{"formula": "LaGa₀.₇₅Sc₀.₂₅O₃/BiAl₀.₂₅Sc₀.₇₅O₃, pseudomorphic on NaTaO₃(001)", "xc": "an ML model of a dielectric-dependent hybrid with spin–orbit coupling", "remark": "this method failed a lab check", "conduction band offset ΔEc (positive if lower in the first layer) [eV]": -2.09}
{"formula": "K₀.₅Ag₀.₅NbO₃/PbZrO₃, pseudomorphic on BaHf₀.₇₅Sn₀.₂₅O₃(001)", "xc": "an ML model of a dielectric-dependent hybrid with spin–orbit coupling", "remark": "this method failed a lab check", "conduction band offset ΔEc (positive if lower in the first layer) [eV]": 1.22}
{"formula": "Sr₀.₅Ca₀.₅TiO₃/Ba₀.₅Sr₀.₅TiO₃, pseudomorphic on La₀.₅Bi₀.₅ScO₃(001)", "xc": "an ML model of a dielectric-dependent hybrid with spin–orbit coupling", "remark": "this method failed a lab check", "conduction band offset ΔEc (positive if lower in the first layer) [eV]": -0.19}
{"formula": "β-Al₀.₂₅Ga₁.₇₅O₃/β-Al₀.₅In₀.₅GaO₃, pseudomorphic on β-Al₀.₅Ga₁.₅O₃(001)", "xc": "an ML model of a dielectric-dependent hybrid with spin–orbit coupling", "remark": "this method failed a lab check", "conduction band offset ΔEc (positive if lower in the first layer) [eV]": -0.29}
{"formula": "SrZrO₃/SrSn₀.₅Ti₀.₅O₃, pseudomorphic on SrTiO₃(001)", "xc": "an ML model of a dielectric-dependent hybrid with spin–orbit coupling", "remark": "this method failed a lab check", "conduction band offset ΔEc (positive if lower in the first layer) [eV]": -0.49}
{"formula": "SrHf₀.₇₅Ti₀.₂₅O₃/Ba₀.₅Sr₀.₅Zr₀.₇₅Sn₀.₂₅O₃, pseudomorphic on Ba₀.₅Pb₀.₅Hf₀.₅Ti₀.₅O₃(001)", "xc": "an ML model of a dielectric-dependent hybrid with spin–orbit coupling", "remark": "this method failed a lab check", "conduction band offset ΔEc (positive if lower in the first layer) [eV]": 0.97}
{"formula": "β-AlGaO3/β-Al1.5In0.25Ga0.25O3 on β-AlGaO3(010)", "xc": "an ML model of a dielectric-dependent hybrid with spin–orbit coupling", "remark": "this method failed a lab check", "conduction band offset ΔEc (positive if lower in the first layer) [eV]": -0.19}
{"formula": "PbZr₀.₂₅Ti₀.₇₅O₃/Ba₀.₅Ca₀.₅Hf₀.₇₅Ti₀.₂₅O₃, pseudomorphic on K₀.₅Na₀.₅TaO₃(001)", "xc": "an ML model of a dielectric-dependent hybrid with spin–orbit coupling", "remark": "this method failed a lab check", "conduction band offset ΔEc (positive if lower in the first layer) [eV]": 0.95}
{"formula": "β-Al₁.₅In₀.₂₅Ga₀.₂₅O₃/β-Al₀.₇₅In₀.₅Ga₀.₇₅O₃, pseudomorphic on β-Al₁.₅Ga₀.₅O₃(2̄01)", "xc": "an ML model of a dielectric-dependent hybrid with spin–orbit coupling", "remark": "this method failed a lab check", "conduction band offset ΔEc (positive if lower in the first layer) [eV]": -0.91}
{"formula": "β-Al1.5Ga0.5O3/β-Ga2O3 on β-Al1.5Ga0.5O3(010)", "xc": "an ML model of a dielectric-dependent hybrid with spin–orbit coupling", "remark": "this method failed a lab check", "conduction band offset ΔEc (positive if lower in the first layer) [eV]": -1.61}
{"formula": "K₀.₅Ag₀.₅Ta₀.₇₅Nb₀.₂₅O₃/KNbO₃, pseudomorphic on Ba₀.₅Pb₀.₅TiO₃(001)", "xc": "an ML model of a dielectric-dependent hybrid with spin–orbit coupling", "remark": "this method failed a lab check", "conduction band offset ΔEc (positive if lower in the first layer) [eV]": -0.50}
{"formula": "PbSnO₃/CaZr₀.₇₅Ti₀.₂₅O₃, pseudomorphic on PbSnO₃(001)", "xc": "an ML model of a dielectric-dependent hybrid with spin–orbit coupling", "remark": "this method failed a lab check", "conduction band offset ΔEc (positive if lower in the first layer) [eV]": 0.88}
{"formula": "BaHf₀.₅Sn₀.₅O₃/BaZr₀.₅Sn₀.₅O₃, pseudomorphic on BiAl₀.₅Y₀.₅O₃(001)", "xc": "an ML model of a dielectric-dependent hybrid with spin–orbit coupling", "remark": "this method failed a lab check", "conduction band offset ΔEc (positive if lower in the first layer) [eV]": -0.01}
{"formula": "LaScO₃/YLuO₃, pseudomorphic on KNb₀.₇₅Sb₀.₂₅O₃(001)", "xc": "an ML model of a dielectric-dependent hybrid with spin–orbit coupling", "remark": "this method failed a lab check", "conduction band offset ΔEc (positive if lower in the first layer) [eV]": 0.47}
{"formula": "β-In₀.₂₅Ga₁.₇₅O₃/β-Al₁.₅Ga₀.₅O₃, pseudomorphic on β-Al₀.₂₅In₀.₂₅Ga₁.₅O₃(010)", "xc": "an ML model of a dielectric-dependent hybrid with spin–orbit coupling", "remark": "this method failed a lab check", "conduction band offset ΔEc (positive if lower in the first layer) [eV]": 1.62}
{"formula": "LaAl₀.₅In₀.₅O₃/CaTi₀.₇₅Ge₀.₂₅O₃, pseudomorphic on PrScO₃(001)", "xc": "an ML model of a dielectric-dependent hybrid with spin–orbit coupling", "remark": "this method failed a lab check", "conduction band offset ΔEc (positive if lower in the first layer) [eV]": -2.34}
{"formula": "KSbO3/NaSbO3 on LaGaO3(001)", "xc": "an ML model of a dielectric-dependent hybrid with spin–orbit coupling", "remark": "this method failed a lab check", "conduction band offset ΔEc (positive if lower in the first layer) [eV]": 1.51}
{"formula": "Sr0.5Pb0.5Hf0.25Ti0.75O3/Ba0.5Pb0.5TiO3 on KNbO3(001)", "xc": "an ML model of a dielectric-dependent hybrid with spin–orbit coupling", "remark": "this method failed a lab check", "conduction band offset ΔEc (positive if lower in the first layer) [eV]": -0.17}
{"formula": "β-Al₁.₂₅In₀.₂₅Ga₀.₅O₃/β-In₀.₂₅Ga₁.₇₅O₃, pseudomorphic on β-Al₀.₂₅Ga₁.₇₅O₃(010)", "xc": "an ML model of a dielectric-dependent hybrid with spin–orbit coupling", "remark": "this method failed a lab check", "conduction band offset ΔEc (positive if lower in the first layer) [eV]": -0.99}
{"formula": "BaHf0.75Ge0.25O3/LaSc0.25Lu0.75O3 on Ca0.5Pb0.5HfO3(001)", "xc": "an ML model of a dielectric-dependent hybrid with spin–orbit coupling", "remark": "this method failed a lab check", "conduction band offset ΔEc (positive if lower in the first layer) [eV]": 1.35}
{"formula": "β-Al₁.₂₅Ga₀.₇₅O₃/β-Al₀.₅In₀.₅GaO₃, pseudomorphic on β-Ga₂O₃(010)", "xc": "an ML model of a dielectric-dependent hybrid with spin–orbit coupling", "remark": "this method failed a lab check", "conduction band offset ΔEc (positive if lower in the first layer) [eV]": -1.40}
{"formula": "LaScO₃/PbTiO₃, pseudomorphic on BaTiO₃(001)", "xc": "an ML model of a dielectric-dependent hybrid with spin–orbit coupling", "remark": "this method failed a lab check", "conduction band offset ΔEc (positive if lower in the first layer) [eV]": -2.76}
{"formula": "β-Al₀.₇₅Ga₁.₂₅O₃/β-Al₁.₂₅In₀.₂₅Ga₀.₅O₃, pseudomorphic on β-Al₀.₂₅Ga₁.₇₅O₃(010)", "xc": "an ML model of a dielectric-dependent hybrid with spin–orbit coupling", "remark": "this method failed a lab check", "conduction band offset ΔEc (positive if lower in the first layer) [eV]": -0.05}
{"formula": "Sr₀.₅Pb₀.₅ZrO₃/Ba₀.₅Ca₀.₅Zr₀.₂₅Hf₀.₇₅O₃, pseudomorphic on Ba₀.₅Ca₀.₅Zr₀.₂₅Hf₀.₇₅O₃(001)", "xc": "an ML model of a dielectric-dependent hybrid with spin–orbit coupling", "remark": "this method failed a lab check", "conduction band offset ΔEc (positive if lower in the first layer) [eV]": 0.37}
{"formula": "PbZr₀.₇₅Hf₀.₂₅O₃/BaZrO₃, pseudomorphic on LaScO₃(001)", "xc": "an ML model of a dielectric-dependent hybrid with spin–orbit coupling", "remark": "this method failed a lab check", "conduction band offset ΔEc (positive if lower in the first layer) [eV]": 0.83}
{"formula": "β-AlIn₀.₂₅Ga₀.₇₅O₃/β-AlGaO₃, pseudomorphic on β-In₀.₂₅Ga₁.₇₅O₃(001)", "xc": "an ML model of a dielectric-dependent hybrid with spin–orbit coupling", "remark": "this method failed a lab check", "conduction band offset ΔEc (positive if lower in the first layer) [eV]": 0.30}
{"formula": "β-Al0.75Ga1.25O3/β-In0.25Ga1.75O3 on β-Al0.5Ga1.5O3(010)", "xc": "an ML model of a dielectric-dependent hybrid with spin–orbit coupling", "remark": "this method failed a lab check", "conduction band offset ΔEc (positive if lower in the first layer) [eV]": -1.07}
{"formula": "PbHfO3/PbSn0.5Ti0.5O3 on BiSc0.25Lu0.75O3(001)", "xc": "an ML model of a dielectric-dependent hybrid with spin–orbit coupling", "remark": "this method failed a lab check", "conduction band offset ΔEc (positive if lower in the first layer) [eV]": -0.35}
{"formula": "β-Al₁.₅In₀.₅O₃/β-Al₀.₇₅In₀.₂₅GaO₃, pseudomorphic on β-Al₀.₅Ga₁.₅O₃(010)", "xc": "an ML model of a dielectric-dependent hybrid with spin–orbit coupling", "remark": "this method failed a lab check", "conduction band offset ΔEc (positive if lower in the first layer) [eV]": -0.28}
{"formula": "PbSnO₃/LaSc₀.₇₅Y₀.₂₅O₃, pseudomorphic on K₀.₅Na₀.₅NbO₃(001)", "xc": "an ML model of a dielectric-dependent hybrid with spin–orbit coupling", "remark": "this method failed a lab check", "conduction band offset ΔEc (positive if lower in the first layer) [eV]": 2.77}
{"formula": "β-Al₀.₂₅In₀.₅Ga₁.₂₅O₃/β-Ga₂O₃, pseudomorphic on β-Al₀.₂₅In₀.₂₅Ga₁.₅O₃(010)", "xc": "an ML model of a dielectric-dependent hybrid with spin–orbit coupling", "remark": "this method failed a lab check", "conduction band offset ΔEc (positive if lower in the first layer) [eV]": 0.25}
{"formula": "PbTiO3/Sr0.5Pb0.5TiO3 on Ba0.5Pb0.5GeO3(001)", "xc": "an ML model of a dielectric-dependent hybrid with spin–orbit coupling", "remark": "this method failed a lab check", "conduction band offset ΔEc (positive if lower in the first layer) [eV]": 0.06}